ML-r2SCAN+U gives Na3GaF6 (R-3c) a shear modulus of 24.0 GPa.
ML-r2SCAN predicts that the La-Co-Sn compound LaCoSn4 (Pmma) has a shear modulus of 36.4 GPa.
ML-r2SCAN predicts that the zirconium tantalum carbide Zr3Ta6C8 (P-31m) has a shear modulus of 188 GPa.
ML-r2SCAN gives Cs2Ca(SO3)2 (P21) a shear modulus of 12.8 GPa.
ML-PBEsol predicts that Hf2InSn3 (R-3m) has a shear modulus of 46.4 GPa.
ML-r2SCAN+U predicts that Rb2Mn(SeO4)2·2H2O (P-1) has a shear modulus of 12.7 GPa.
ML-r2SCAN predicts that the potassium dysprosium fluoride KDyF4 (P3) has a shear modulus of 37.5 GPa.
ML-r2SCAN gives ordered W0.75Mo0.25C (Imm2) a shear modulus of 249 GPa.
ML-r2SCAN gives Na4Al2Sb2Se3 (R-3m) a shear modulus of 18.7 GPa.
ML-r2SCAN gives the Zr-Sc-Ga-Au compound Zr3Sc9GaAu3 (P21/c) a shear modulus of 40.0 GPa.
ML-r2SCAN predicts that the La-Y-Cu-Ag compound LaYCuAg (P4mm) has a shear modulus of 24.5 GPa.
ML-r2SCAN+rVV10 gives AsS8Cl3 (P-1) a shear modulus of 5.6 GPa.